Rough figures, taken from calculations and perturbed at random

Compound & Symmetry & Case & Functional & Remark & Result \\
\hline
SiGe, ordered as zinc blende (the real alloy is random) & - & Hf atom at an interstitial site [+1], unpaired electrons: 3 & approximate HSE06 & If the spin changes on the way, to 1 unpaired electrons, the barrier in r2SCAN could be as low as 1.88 eV; If the spin changes on the way, to 1 unpaired electrons, the barrier in HSE06 could be as low as 1.95 eV & activation energy for migration (in all three dimensions) 2.43 eV \\
LiTaO3 & - & interstitially diffusing N in the -3 charge state, rhombohedral & approximate r2SCAN & - & migration enthalpy (in all three dimensions) 1.25 eV \\
BeO & P63mc & vacancy-mediated Li diffusion, wurtzite, on Be's site, paired with a vacancy of Be, charge -3 & approximate r2SCAN & The guest and the vacancy have formal charges of one sign, so they may repel, and be kept together only by the definition & diffusion barrier (within the (0 0 1) plane) 1.46 eV \\
HfO2 & Pca21 & interstitial tungsten diffusion, polar orthorhombic, charge +2 & approximate r2SCAN & - & kinetic barrier to long-range diffusion (along [1 0 0]) 3.15 eV \\